Approximate values: calculated results with some random noise added.

Based on approximate HSE06, the segregation energy from bulk Ge for GaAs on Ge(110) with Mg incorporated on Ge sites at the interface (1.46×10¹⁴ cm⁻²) is estimated at about -0.41 eV.
We consider interstitial Si diffusion in rhombohedral lanthanum aluminate (4+ charge state) (remark: r2SCAN's barrier changed by +0.31 eV from the smaller supercell to the larger, so it may not be converged in the cell's size), for which the approximate HSE06 3D migration barrier is about 1.2 eV.
The approximate LDA (VASP, mesh ang: 32) prediction for the GB segregation energy E_seg per defect of the H-doped Co Σ11(113) GB (interstitial site 1) is -0.1 eV.
In this work, the trap level Et − Ev (+3/0) for a N_O-Ta_Hf pair in monoclinic hafnium oxide at the approximate r2SCAN level is about 0.53 eV.
When Mg in place of Ga or In at the interface of In0.25Ga0.75As on GaAs(001) (1.56×10¹⁴ per cm²) is treated with approximate r2SCAN, the segregation energy E_seg from the GaAs interior is about -0.2 eV.
The single-vacancy formation energy that approximate r2SCAN assigns to v_Rh-mediated In_Rh diffusion in fcc rhodium is about 1.8 eV.
Property: p-type SBH; system: the Ta2Si/6H-SiC(000-1) interface (remark: this method failed its lab check); approximate r2SCAN with HSE06 band edges value: about 2.48 eV.
At the approximate r2SCAN level, the upper bound to the energy barrier for migration in three dimensions for interstitial P diffusion in rhombohedral lithium tantalate (3+ charge state) is 4.12 eV.
For the segregation energy relative to the bulk for sample 7 of silicon contacted by amorphous Ti0.50Si0.50 with the Si atom at site 4 of plane 2 (adjacent to 1 Ti and 4 Si) replaced by C, the approximate r2SCAN (Ansatz, unrelaxed) value is about 0.25 eV.
The upper bound to the energy barrier for migration in three dimensions obtained with approximate r2SCAN for Au migration by the interstitial mechanism in YOF (R-3m, rhombohedral, charge -1) (remark: In r2SCAN a form with the displaced host atom further from the guest, or the host further rearranged, lies up to 0.4 eV below the lowest compact form) is 2.2 eV.
We report the approximate r2SCAN+rVV10 with HSE06 band edges p-type SBH for the ZrSiSe–1L MoSSe (Se side down) interface (remark: this method failed a lab check: a barrier's change between two contacts, against spectra) as about 0.4 eV.
